Machine-learning estimates, not calculations

compound  method  remark  work of separation [J/m²]
Cu3Al(100) [Pmmn] covered by Cu3Au(111) [Pm-3m]  ML-predicted r²SCAN+rVV10  -  3.31
I-42d SiO2(001) on Fm-3m LiCl(100)  ML-predicted r²SCAN+rVV10  -  1.04
Lu(10-11) [P63/mmc] covered by Ti2InN(0001) [P63/mmc]  ML-predicted r²SCAN+rVV10  -  3.21
ZnF2(110) [P42/mnm] covered by V6Si5(011) [Ibam]  ML-predicted r²SCAN+rVV10  this method failed a lab check: work of separation  1.31
P42/mnm CrO2(110) on I-4 Zr3Te(101)  ML-predicted r²SCAN+rVV10  -  3.6
CoSn(0001) [P6/mmm] covered by TaAs2(10-1) [C2/m]  ML-predicted r²SCAN+rVV10  -  2.52
Nb5N6(10-10) [P63/mcm] covered by FePt(001) [P4/mmm]  ML-predicted r²SCAN+rVV10  -  4.4
Fm-3m TbAs(100) on R-3m RbTmS2(0001)  ML-predicted r²SCAN+rVV10  this method failed a lab check: work of separation  0.25